Machine-learning estimates, not calculations

estimated r2SCAN+rVV10 gives Al₃Sc (111)/Ta-terminated tungsten carbide-type TaN (101̄1) (remark: this method has passed no lab check, and failed one on pairs that react) a W_sep of 3.3 J/m².

estimated r2SCAN+rVV10 gives Ag₃Sn (001) grown on hexagonal Co (101̄1) a W_sep of 2.7 J/m².

estimated r2SCAN+rVV10 gives Fd-3m LaRu2(110) on Imm2 Cu2SnTe3(010) a W_sep of 1.8 J/m².

estimated r2SCAN+rVV10 predicts that NbIr₃ (110) grown on AlB2-type YSi₂ (101̄1) has a W_sep of 4.3 J/m².